# Learned estimates of DFT results for known or invented materials (not first-principles results)

ML-r2SCAN gives Pd₁₆Co₃Hf₄ (No. 123) an absorptive part ε2 of the interband dielectric function averaged from 800 to 2500 nm of 29.2. ML-r2SCAN predicts that Ga₄LaCa₂ (No. 71) has an average volume per atom of 25.4 Å³ per atom. ML-r2SCAN predicts that EuAg₂K₅F₁₀ (No. 62) has an energy separation to the next valence band of the same spin of 0.000 eV. ML-r2SCAN+rVV10 predicts that La4As2S (R-3m) has an imaginary dielectric function ε2 (interband only) at 5 eV of 7.11. ML-r2SCAN predicts that Zn₃AlSr₂ (No. 217) has a vibrational Helmholtz energy A_vib at 600 K of -207 meV per atom. ML-r2SCAN+U shifted to the HSE06 gap predicts that Ni₆UCe₃O₁₆ (No. 69) has an optical anisotropy Δn in the long-wavelength limit of 0.156. ML-r2SCAN+rVV10 with HSE06 band edges predicts that the palladium ditelluride (0001)/BST50(100) [perovskite (110)] interface (remark: this method failed a lab check) has a Schottky barrier Φp of 2.43 eV. ML-r2SCAN predicts that Al₃RhSi₂ (No. 115) has a crystallographic density Dx of 4.11 g/cm3. ML-r2SCAN predicts that InMg₃Sc₄ (No. 166) has an RMS Fermi velocity of 2.92 ×10⁵ m/s. ML-r2SCAN predicts that the (001) surface of Nb2Rh3 (C2/c) has a half the trace of the surface stress tensor (tensile positive) of 2.54 N/m. ML-r2SCAN predicts that ZrO(CO3) (Pbcm) has a phonon contribution to the static permittivity of 9.6. ML-r2SCAN+U gives Mn₄Cu₃FeO₁₂ (No. 204) a bulk modulus B of 226 GPa.